{"formula": "amorphous Si47Al30Li14Ba9 oxide", "xc": "ML-r2SCAN+rVV10", "remark": "a learned potential made the glass", "volumetric mass density [g/cc]": 2.80}